A fitted model's guesses for materials that may not exist (not calculations).

Cu(111) on MgF2(100) (rutile structure) / ML-r²SCAN+rVV10 with HSE06 band edges / electron barrier: 2.8 eV
B$_{2}$DyMnNi$_{2}$ (space group P$\bar{4}$3m) / ML-r²SCAN / shear modulus: 93 GPa